Output of a DFT surrogate for materials that may not exist:

ML-DFT-r2SCAN gives a Hf2Pd/AlGaSb2(110) stack an areal energy density of the interface of 0.44 J/m².
ML-DFT-r2SCAN gives TiNiTeO6 (space group P-31c) (remark: without LO-TO splitting) a highest Γ-point phonon frequency of 730 1/cm.